compound & theory & result \\
\hline
Ag₂ZnSnS₄(001)/BaCeO₃(010) interface & ML-r²SCAN+rVV10 with HSE06 band edges & valence band lineup (Ag₂ZnSnS₄ measured from BaCeO₃) 0.64 eV \\
Fd-3m Si(100) on F-43m BN(110) & ML-r²SCAN+rVV10 with HSE06 band edges & valence band lineup (Si measured from BN) 2.58 eV \\
Na₂S₅(011)/CuRhO₂(011̄2) interface & ML-r²SCAN+rVV10 with HSE06 band edges & valence band lineup (Na₂S₅ measured from CuRhO₂) -0.21 eV \\
ZnGeAs₂(110)/As₂Te₃(001) interface & ML-r²SCAN+rVV10 with HSE06 band edges & valence band lineup (ZnGeAs₂ measured from As₂Te₃) 0.07 eV \\
I41/a ZrGeO4(001) on Pm-3m RbHgF3(100) & ML-r²SCAN+rVV10 with HSE06 band edges & valence band lineup (ZrGeO₄ measured from RbHgF₃) -0.48 eV \\
BaMoO₄(001)/HgTiO₃(100) [P4mm] interface & ML-r²SCAN+rVV10 with HSE06 band edges & valence band lineup (BaMoO₄ measured from HgTiO₃) -1.56 eV \\
I-42d CuBSe2(101) on Pnma Sb2S3(100) & ML-r²SCAN+rVV10 with HSE06 band edges & valence band lineup (CuBSe₂ measured from Sb₂S₃) 0.87 eV \\
t-ZrO₂(100)/GaP(110) interface & ML-r²SCAN+rVV10 with HSE06 band edges & valence band lineup (ZrO₂ measured from GaP) -3.41 eV \\
BaSnO₃(110)/Cu₃TaSe₄(110) interface & ML-r²SCAN+rVV10 with HSE06 band edges & valence band lineup (BaSnO₃ measured from Cu₃TaSe₄) -2.27 eV \\
P31c Ge3N4(10-10) on P63/mmc BN(0001) & ML-r²SCAN+rVV10 with HSE06 band edges & valence band lineup (Ge₃N₄ measured from BN) 0.64 eV \\
P3121 Se(10-10) on P-3m1 Ge2As2Te5(0001), fit 2 & ML-r²SCAN+rVV10 with HSE06 band edges & valence band lineup (Se measured from Ge₂As₂Te₅) -0.55 eV \\
P63/mmc LaSeF(10-10) on P63/mmc MoTe2(0001) & ML-r²SCAN+rVV10 with HSE06 band edges & valence band lineup (LaSeF measured from MoTe₂) -0.27 eV \\